Machine-learning estimates for possibly hypothetical materials (not simulated directly):

Within ML-DFT (r2SCAN), the (010) face of Pt₅Si₃ in Pbam, orthorhombic is found to have an electron work function of 5.06 eV.